# Machine-learning estimates for possibly hypothetical materials (not simulated directly)

Crystal  Symmetry  Method  Stiffness matrix element C12 [GPa]
Cu3O2(LaO3)  No. 14  ML-DFT (r2SCAN)  95